TiS3 monolayer supported on VN(100) by ML-r2SCAN+rVV10 → energy per unit area to separate the interface into unrelaxed slabs 0.79 J/m²
BiOBr monolayer supported on Cr(110) by ML-r2SCAN+rVV10 → energy per unit area to separate the interface into unrelaxed slabs 0.90 J/m²
monolayer PtSe2 on Al(100) by ML-r2SCAN+rVV10 → energy per unit area to separate the interface into unrelaxed slabs 0.62 J/m²
monolayer ZrS3 on Al(100) by ML-r2SCAN+rVV10 → energy per unit area to separate the interface into unrelaxed slabs 0.70 J/m²
SnSe monolayer supported on Pd(100) by ML-r2SCAN+rVV10 → energy per unit area to separate the interface into unrelaxed slabs 2.52 J/m²
PbI2 monolayer supported on graphite by ML-r2SCAN+rVV10 → energy per unit area to separate the interface into unrelaxed slabs 0.21 J/m²
monolayer BiOBr on Sb(0001) by ML-r2SCAN+rVV10 → energy per unit area to separate the interface into unrelaxed slabs 0.24 J/m²
monolayer PdS2 on Sn(101) by ML-r2SCAN+rVV10 → energy per unit area to separate the interface into unrelaxed slabs 0.43 J/m²